This document contains no calculations or measurements, only machine-learned estimates of what each named method would give. Some random noise has been added.

Checked the surrogate r2SCAN segregation energy (final minus initial energy as the dopant leaves the semiconductor interior for the best interface site) for Pt at an interstitial site at the interface of SiGe(110) with an overlayer of Pt (remark: an idealized interface) and got -2.6 eV.
Question: For substitutional Ge at the plane of contact between WC and Si(001) (remark: an idealized interface), what is the segregation energy per atom (most stable interface position minus a position inside the semiconductor) in surrogate r2SCAN? Answer: -0.45 eV.
For the amorphous La0.6Sc0.4O1.5/SiGe(001) interface with As substituting for Si (remark: an idealized interface; a learned potential made the glass), surrogate r2SCAN gives the interfacial dopant segregation energy as -0.4 eV.
The entry for an interstitial Li atom at the interface that Si(001) forms with Al (fcc) (remark: an idealized interface) records the surrogate r2SCAN segregation energy (dopant energy at the best interface site minus that inside the semiconductor) as -0.6 eV.
Evaluating the segregation energy (negative when the best interface site is more stable than a site inside the semiconductor) for a substitutional P atom at the buried interface of FeGe (FeSi type)-covered Ge(110) (remark: an idealized interface) with surrogate r2SCAN gives -2.0 eV.
As for one Al atom in place of a host Si atom at the SiGe(001) face beneath a layer of LaPd3 (remark: an idealized interface), the interface segregation energy (lowest-energy interface site minus semiconductor bulk site) with surrogate r2SCAN comes out at -1.0 eV.
With the surrogate r2SCAN functional, the segregation energy (energy change on moving the dopant from inside the semiconductor to its most stable interface site) for Be occupying one Si site sitting between the Mg film and the Si(001) surface (remark: an idealized interface) works out to about -1.6 eV.
At the surrogate r2SCAN level, the segregation energy per dopant atom for the Mo_i defect located at the Si(111)/WC boundary (remark: an idealized interface) is -3.0 eV.
For a system consisting of the Ag_i defect at the junction of Hf4CuSi4 and SiGe(110) (remark: an idealized interface), the surrogate r2SCAN segregation energy (negative when the best interface site is more stable than a site inside the semiconductor) is -2.2 eV.
Using surrogate r2SCAN, we find that the segregation energy (energy change on moving the dopant from inside the semiconductor to its most stable interface site) for one N atom in place of a host Ge atom at the boundary between Ge(110) and a film of Mo3Si (remark: an idealized interface) is -2.38 eV.
Our surrogate r2SCAN estimate of the segregation energy (final minus initial energy as the dopant leaves the semiconductor interior for the best interface site) for the Au_i defect at the boundary between Si(110) and a film of La2Ni3 (remark: an idealized interface) is about -3.4 eV.
For reference, the surrogate r2SCAN interface segregation energy for an interface between CaGe (CrB type) and Ge(110) containing the Sb-on-Ge substitution (remark: an idealized interface) is -0.9 eV.
The surrogate r2SCAN result for the segregation energy (energy change on moving the dopant from inside the semiconductor to its most stable interface site) of the Zr_i defect at the interface of Nb3Pt (relaxed from COD 1538015) on Si(001) (remark: an idealized interface) is -3.0 eV.
For the ScSi (CrB type)/Ge(001) interface with interstitial Ag (remark: an idealized interface), the interface segregation energy (referenced to the dopant inside the semiconductor, negative if the best interface site attracts it) expected from surrogate r2SCAN is -2.2 eV.
In the case of C substituting for Si at the junction of CaSi and Si(110) (remark: an idealized interface), the segregation energy per atom (most stable interface position minus a position inside the semiconductor) from surrogate r2SCAN is -0.5 eV.
Q: What is the surrogate r2SCAN interfacial segregation energy (energy at the preferred interface site, taking the semiconductor interior as zero) for interstitial Cu at the Mo3Si/Si(111) interface (remark: an idealized interface)? A: about -1.4 eV.
